Within ML-DFT (r2SCAN), Bi2Pd4O11 (C2/c, #15) is found to have a mh* of 3.0 m_e.
Within ML-r2SCAN+U, Ni2HfO4 (P1, #1) is found to have a mh* of 6 m_e.
Within ML-r2SCAN+U, Li2PbNiO4 (Imma, #74) is found to have a mh* of 2.0 m_e.
Cs2SnTeSe (R-3m, #166) was studied in ML-r2SCAN+rVV10, where its mh* equals 0.8 m_e.
Within ML-r2SCAN+rVV10, C12H9BrN2O4 (P-1, #2) is found to have a mh* of 7 m_e.
Within ML-DFT (r2SCAN), Ca2PuThO6 (C2/m) is found to have a mh* of 7 m_e.
Ag3BrCl2 (Cc, #9) was studied in ML-r2SCAN+rVV10, where its mh* equals 1.9 m_e.
ordered KBr0.25Cl0.75 (Cmmm, #65) was studied in ML-r2SCAN+rVV10, where its mh* equals 3 m_e.
Within ML-r2SCAN+U, Rb2VCl4F (P4/mmm) is found to have a mh* of 19 m_e.
dimer-phase Cs3Sb2I9 was studied in ML-r2SCAN+rVV10, where its mh* equals 1.1 m_e.
Sr2Ni2RhN2O12 (Pccn, #56) was studied in ML-r2SCAN+U, where its mh* equals 6 m_e.
Cs2Rb2Cu2BiP7 (C2, #5) was studied in ML-r2SCAN+rVV10, where its mh* equals 1.3 m_e.
C8H7O9Tb (P-1, #2) was studied in ML-DFT (r2SCAN), where its mh* equals 7 m_e.
Within ML-DFT (r2SCAN), Na2Bi2B2TeO10 (P2_1/c, #14) is found to have a mh* of 4 m_e.
NbO2Br (P4/n, #85) was studied in ML-DFT (r2SCAN), where its mh* equals 2.3 m_e.
Within ML-r2SCAN+rVV10, KNa2SbSe3 (P2_13, #198) is found to have a mh* of 6 m_e.
PS2 (C2/m, #12) was studied in ML-r2SCAN+rVV10, where its mh* equals 0.5 m_e.
BaS6 (Pbca, #61) was studied in ML-r2SCAN+rVV10, where its mh* equals 2.4 m_e.
Within ML-r2SCAN+U, LiAlNi2WO7 (C2) is found to have a mh* of 4 m_e.
SbS2 (C2/m, #12) was studied in ML-r2SCAN+rVV10, where its mh* equals 0.5 m_e.
Within ML-DFT (r2SCAN), Cs2HfGe2O7 (P2_1/m, #11) is found to have a mh* of 6 m_e.
Within ML-r2SCAN+U, In2V4O13 (P2_1/c, #14) is found to have a mh* of 10 m_e.
Within ML-DFT (r2SCAN), Mg3MnTe4 (P-4m2) is found to have a mh* of 1.7 m_e.
Within ML-r2SCAN+rVV10, Mo5N6Cl4O40 (I4/m, #87) is found to have a mh* of 22 m_e.